Surrogate-model predictions for possibly hypothetical materials (not calculations):

Task: estimate the ML-DFT-r2SCAN result for AlWP<sub>3</sub>O<sub>12</sub> (11-20) [R-3, #148].
Answer: ionization potential (IP) 8.6 eV

Q: What does ML-r2SCAN+rVV10 give for the (110) surface of Mg3CdTe4 [I-42m]?
A: The ionization potential (IP) is 6.0 eV.

Q: What does ML-r2SCAN+rVV10 give for K<sub>2</sub>RbAs (111) [Fm-3m, #225]?
A: The ionization potential (IP) is 1.7 eV.

Q: What does ML-DFT-r2SCAN give for Fe<sub>2</sub>HgSSe<sub>2</sub> (001) [Pmmn, #59]?
A: The ionization potential (IP) is 5.2 eV.